Machine-learning estimates, not calculations

At the ML-DFT-HSE06 level, Sc interstitial migration in zinc oxide ZnO (3+ charge state) shows a migration barrier of 1.13 eV.
According to surrogate DFT-HSE06, Ni in an interstitial position next to Si on the Hf site in zircon-type HfSiO4 has a binding energy (positive if they attract) (between neutral defects) of 1.54 eV.
At the ML-estimated DFT-HSE06 level, an Y substitutional on Ga next to a Ca substitutional on Ga in gallium nitride GaN (remark: shallow levels aren't counted) shows a transition level above valence band (0/-1) of 0.55 eV.
According to ML-predicted DFT-HSE06, a Si substitutional on Sn next to a Na substitutional on Sn in rutile SnO2 in P4_2/mnm has a binding energy (positive if they attract) (Na_Sn(-1) + Si_Sn(0) → Na_Sn–Si_Sn(-1)) of 1.11 eV.
According to ML-estimated DFT-HSE06, a Zn substitutional on Mg next to a B substitutional on Mg in magnesium oxide MgO has a binding energy (positive if they attract) (B_Mg(-1) + Zn_Mg(-1) → B_Mg–Zn_Mg(-2)) of 1.24 eV.
At the estimated DFT-HSE06 level, Ni in an interstitial position next to an In substitutional on Zr in m-ZrO2 (remark: shallow levels aren't counted) shows a transition level above valence band (-1/-2) of 5.08 eV.
At the ML-estimated DFT-HSE06 level, Te on Si's site next to interstitial O in 4H-SiC in P63mc shows a binding energy (positive if they attract) (between neutral defects) of 1.9 eV.
At the ML-predicted DFT-HSE06 level, a B substitutional on Zn next to an Al substitutional on Zn in zinc selenide ZnSe shows a binding energy (positive if they attract) (Al_Zn(+1) + B_Zn(+1) → Al_Zn–B_Zn(+2)) of -0.23 eV.